According to ML-r²SCAN, against HSE06's band edges, interstitial Ba in Y2SiO5 (C2/c) has a defect's deepest level, from the nearer band edge of 1.52 eV. At the ML-r²SCAN+rVV10, against HSE06's band edges level, a substitutional In impurity at the Sn site (In(Sn)) in CaSnN2 (#166) shows a defect's deepest level, from the nearer band edge of 0.403 eV. At the ML-r²SCAN+rVV10, against HSE06's band edges level, a substitutional C impurity at the O site (C(O)) in Li4Mg3Zn9In4O20 (#1) shows a defect's deepest level, from the nearer band edge of 1.26 eV. According to ML-r²SCAN, against HSE06's band edges, a substitutional Na impurity at the Ni site (Na(Ni)) in NiO3 (#41) has a defect's deepest level, from the nearer band edge of 0.95 eV. According to ML-r²SCAN, against HSE06's band edges, interstitial Be in Cu2Si2As2SeS (Pm) has a defect's deepest level, from the nearer band edge of 0.353 eV. According to ML-r²SCAN, against HSE06's band edges, a Co interstitial (Co(i)) in HfZr3O8 (#1) has a defect's deepest level, from the nearer band edge of 2.70 eV. At the ML-r²SCAN, against HSE06's band edges level, a H interstitial (H(i)) in Cu2CdSnSe2S2 (#5) shows a defect's deepest level, from the nearer band edge of 0.150 eV. According to ML-r²SCAN, against HSE06's band edges, a substitutional P impurity at the S site (P(S)) in Ag2Ga2SeS3 (#5) has a defect's deepest level, from the nearer band edge of 0.81 eV. At the ML-r²SCAN, against HSE06's band edges level, a substitutional Cu impurity at the Zn site (Cu(Zn)) in Ag2ZnFe2S5 (#8) shows a defect's deepest level, from the nearer band edge of 0.59 eV. According to ML-r²SCAN, against HSE06's band edges, a N interstitial (N(i)) in Ba2HfO4 (#139) has a defect's deepest level, from the nearer band edge of 2.28 eV. According to ML-r²SCAN, against HSE06's band edges, N on O's site in Ca4ZnO5 (I4) has a defect's deepest level, from the nearer band edge of 2.24 eV. At the ML-r²SCAN+rVV10, against HSE06's band edges level, a substitutional P impurity at the S site (P(S)) in NaScS2 (#166) shows a defect's deepest level, from the nearer band edge of 0.99 eV. At the ML-r²SCAN+rVV10, against HSE06's band edges level, Cr on Bi's site in Bi2Se3 (Pnma) shows a defect's deepest level, from the nearer band edge of 0.54 eV. According to ML-r²SCAN, against HSE06's band edges, a C interstitial (C(i)) in zinc selenide (#186) has a defect's deepest level, from the nearer band edge of 0.98 eV. According to ML-r²SCAN, against HSE06's band edges, a substitutional Bi impurity at the S site (Bi(S)) in Mg2ZnS3 (#9) has a defect's deepest level, from the nearer band edge of 1.74 eV. According to ML-r²SCAN, against HSE06's band edges, a substitutional Ga impurity at the Ge site (Ga(Ge)) in Hg2MgGeSe3S (#8) has a defect's deepest level, from the nearer band edge of 0.236 eV. At the ML-r²SCAN, against HSE06's band edges level, Rh on Ge's site in BeGeAsP (Cc) shows a defect's deepest level, from the nearer band edge of 0.55 eV. According to ML-r²SCAN+rVV10, against HSE06's band edges, interstitial H in GeSeS (P21/c) has a defect's deepest level, from the nearer band edge of 1.05 eV. According to ML-r²SCAN, against HSE06's band edges, a Rh interstitial (Rh(i)) in Sb12SnO20 (#197) has a defect's deepest level, from the nearer band edge of 1.60 eV. At the ML-r²SCAN, against HSE06's band edges level, a Pd interstitial (Pd(i)) in Ba2CaO3 (#164) shows a defect's deepest level, from the nearer band edge of 1.59 eV. According to ML-r²SCAN+rVV10, against HSE06's band edges, a Ge substitutional on Tb in TbGaO3 (#62) (remark: 4f levels left out) has a defect's deepest level, from the nearer band edge of 2.12 eV. According to ML-r²SCAN, against HSE06's band edges, a substitutional Co impurity at the Sn site (Co(Sn)) in Zn2SnSiN4 (#31) has a defect's deepest level, from the nearer band edge of 1.08 eV. According to ML-r²SCAN+rVV10, against HSE06's band edges, a Cu interstitial (Cu(i)) in CdIn4As4S (#160) has a defect's deepest level, from the nearer band edge of 0.067 eV. At the ML-r²SCAN, against HSE06's band edges level, interstitial H in LaAgO2 (R-3m) shows a defect's deepest level, from the nearer band edge of 1.35 eV. According to ML-r²SCAN, against HSE06's band edges, a H interstitial (H(i)) in Cu4TiTe4 (#121) has a defect's deepest level, from the nearer band edge of 0.60 eV. At the ML-r²SCAN+rVV10, against HSE06's band edges level, interstitial H in YScSe3 (R3c) shows a defect's deepest level, from the nearer band edge of 0.80 eV. At the ML-r²SCAN, against HSE06's band edges level, a Ti interstitial (Ti(i)) in PbYbF5 (#15) shows a defect's deepest level, from the nearer band edge of 1.82 eV. At the ML-r²SCAN, against HSE06's band edges level, a substitutional Ag impurity at the Sn site (Ag(Sn)) in tin dioxide (#29) shows a defect's deepest level, from the nearer band edge of 1.31 eV. According to ML-r²SCAN, against HSE06's band edges, a substitutional Co impurity at the B site (Co(B)) in BGeO3 (#162) has a defect's deepest level, from the nearer band edge of 2.14 eV. At the ML-r²SCAN, against HSE06's band edges level, a C interstitial (C(i)) in lutetium tantalate (#13) shows a defect's deepest level, from the nearer band edge of 2.78 eV. According to ML-r²SCAN, against HSE06's band edges, a substitutional Ni impurity at the Co site (Ni(Co)) in Ta4Co5Sb5 (#82) has a defect's deepest level, from the nearer band edge of 0.57 eV. According to ML-r²SCAN, against HSE06's band edges, a F interstitial (F(i)) in MgHgSi2As4 (#82) has a defect's deepest level, from the nearer band edge of 0.373 eV.